- AgCaSb (#62), Fe_Ca defect: ML-HSE06 (remark: further charges may be stable) charge-state transition level (0/1-) referenced to the VBM 0.23 eV
- Br₉Cs₃Y₂ (#167), at 300 K: ML-r2SCAN+rVV10 lattice thermal conductivity without isotope scattering 0.314 W/m-K